Values estimated by a neural network for real and hypothetical materials (not first-principles results):

Q: What does ML-r²SCAN+rVV10 with HSE06 band edges give for Ag(111) on PbO(001) (litharge structure)?
A: The electron barrier is 0.70 eV.

Task: estimate the ML-r²SCAN+rVV10 with HSE06 band edges result for rhombohedral perovskite-type LaAlO3(10−14) with an Al3Sc(111) overlayer.
Answer: electron barrier 1.11 eV

Q: What does ML-r²SCAN+rVV10 with HSE06 band edges give for X1 oxyorthosilicate-type La2SiO5(−101) with a Cu3Au(111) overlayer?
A: The electron barrier is 3.01 eV.

Task: estimate the ML-r²SCAN+rVV10 with HSE06 band edges result for berlinite-type GaPO4(01−12) with a Rh(001) overlayer.
Answer: electron barrier 2.71 eV

Q: What does ML-r²SCAN+rVV10 with HSE06 band edges give for monazite-type LaPO4(010) with an Ag(111) overlayer?
A: The electron barrier is 3.60 eV.

Q: What does ML-r²SCAN+rVV10 with HSE06 band edges give for scheelite-type SrMoO4(001) with an Au(001) overlayer?
A: The electron barrier is 1.52 eV.

Q: What does ML-r²SCAN+rVV10 with HSE06 band edges give for Cr(110) on HfGeO4(112) (scheelite structure)?
A: The electron barrier is 2.24 eV.

Task: estimate the ML-r²SCAN+rVV10 with HSE06 band edges result for baryte-type BaSO4(001) with a Ta(110) overlayer.
Answer: electron barrier 3.02 eV

Q: What does ML-r²SCAN+rVV10 with HSE06 band edges give for monoclinic tungsten trioxide-type WO3(−101) with a Pb(111) overlayer?
A: The electron barrier is 0.08 eV.

Q: What does ML-r²SCAN+rVV10 with HSE06 band edges give for monoclinic tungsten trioxide-type WO3(010) with an Au(001) overlayer?
A: The electron barrier is 0.17 eV.

Q: What does ML-r²SCAN+rVV10 with HSE06 band edges give for Si3N4(0001) (β-silicon nitride type) with a TiN(001) overlayer?
A: The electron barrier is 3.44 eV.

Task: estimate the ML-r²SCAN+rVV10 with HSE06 band edges result for Ta(110) on BaSO4(100) (baryte structure).
Answer: electron barrier 2.74 eV

Task: estimate the ML-r²SCAN+rVV10 with HSE06 band edges result for X1 oxyorthosilicate-type La2SiO5(−101) with a La(111) overlayer.
Answer: electron barrier 1.54 eV

Q: What does ML-r²SCAN+rVV10 with HSE06 band edges give for K(110) on ZrO2(001) (tetragonal zirconia structure)?
A: The electron barrier is 0.46 eV.

Task: estimate the ML-r²SCAN+rVV10 with HSE06 band edges result for Zr(0001) on PbF2(111) (fluorite structure).
Answer: electron barrier 2.02 eV

Task: estimate the ML-r²SCAN+rVV10 with HSE06 band edges result for rock salt-type MgO(001) with a Ru(0001) overlayer.
Answer: electron barrier 3.77 eV